Surrogate-model predictions

| Formula | Method | Remark | Work of separation W_sep [J/m2] |
|---|---|---|---|
| R-3m LiPb(10-11) on R-3m B(01-12) | estimated r²SCAN+rVV10 | this method failed a lab check: work of separation | 2.38 |
| tetragonal W2B(001) deposited on tetragonal Pt2Si(100) | estimated r²SCAN+rVV10 | - | 4.74 |
| tetragonal TiAl(101) deposited on trigonal Li2ZrF6(10-10) | estimated r²SCAN+rVV10 | this method failed a lab check: work of separation | 0.45 |
| R-3m Ca2PI(10-14) on Ima2 Ba2In2O5(100) | estimated r²SCAN+rVV10 | - | 1.08 |
| hexagonal NiSb(10-11) deposited on cubic HgF2(111) | estimated r²SCAN+rVV10 | this method failed a lab check: work of separation | 1.63 |
| monoclinic NbTe2(10-1) deposited on hexagonal Pd2Si(11-21) | estimated r²SCAN+rVV10 | - | 0.82 |
| rhombohedral Ni3C(01-12) deposited on cubic PtSn2(110) | estimated r²SCAN+rVV10 | - | 2.89 |
| hexagonal V2GaC(0001) deposited on hexagonal YB2(10-11) | estimated r²SCAN+rVV10 | - | 3.77 |
| cubic FeCo(110) deposited on cubic RbGeI3(110) | estimated r²SCAN+rVV10 | this method failed a lab check: work of separation | 1.53 |
| tetragonal ZnGa2Se4(100) deposited on cubic Li2O(111) | estimated r²SCAN+rVV10 | - | 0.19 |
| cubic TmMg(110) deposited on orthorhombic ScGe(010) | estimated r²SCAN+rVV10 | - | 1.87 |
| cubic Ag(100) deposited on cubic AlAs(100) | estimated r²SCAN+rVV10 | this method failed a lab check: work of separation | 1.34 |
| orthorhombic Ti3B4(001) deposited on cubic TiRu(111) | estimated r²SCAN+rVV10 | - | 4.09 |
| rock salt-structured VN(110)–Rh(001) interface | estimated r²SCAN+rVV10 | this method has passed no lab check, and failed one on pairs that react | 4.1 |
| hexagonal YB2(10-11) deposited on cubic HoTl(100) | estimated r²SCAN+rVV10 | - | 2.59 |
| orthorhombic SrNbO3(100) deposited on hexagonal TaGe2(10-10) | estimated r²SCAN+rVV10 | - | 2.54 |
| orthorhombic ZnSiN2(100) deposited on cubic MgS(100) | estimated r²SCAN+rVV10 | - | 1.05 |
| cubic CoGa(110) deposited on cubic GaAs(111)A | estimated r²SCAN+rVV10 | this method failed a lab check: work of separation | 1.33 |
| cubic LaPt2(110) deposited on orthorhombic LaCrO3(100) | estimated r²SCAN+rVV10 | this method failed a lab check: work of separation | 2.52 |
| cubic Pd(111) deposited on cubic LaMg(110) | estimated r²SCAN+rVV10 | - | 4.08 |
| cubic Co2FeSi(111) deposited on trigonal AgScSe2(10-10) | estimated r²SCAN+rVV10 | this method failed a lab check: work of separation | 2.35 |
| cubic HfRu(110) deposited on hexagonal Dy(10-11) | estimated r²SCAN+rVV10 | - | 3.13 |
| orthorhombic V2B3(010) deposited on cubic ZrMo2(110) | estimated r²SCAN+rVV10 | - | 4.9 |
| cubic YB12(110) deposited on cubic Si(110) | estimated r²SCAN+rVV10 | this method failed a lab check: work of separation | 3.36 |